A fitted model's guesses for real and hypothetical materials.

When a-ZrYTiSiOx (Zr:Y:Ti:Si = 28:26:25:21) is calculated with ML-r²SCAN+rVV10 (remark: a learned potential made the glass), the formation energy is -3.5 eV/atom.
We ran ML-r²SCAN with HSE06 band edges on an O vacancy defect (Vac_O) in SrSb2O4 in Pbcm, orthorhombic (in the growth limit that most favours this defect) (remark: further charges may be stable) and found that its formation energy with Fermi level in mid gap is 1.1 eV.
We ran ML-RPBE on the WSn2(40-1) surface in C2/m, monoclinic and found that its work function is 4.2 eV.
When InSn3 in I-42m, tetragonal is calculated with ML-r²SCAN+rVV10, the bulk modulus is 44 GPa.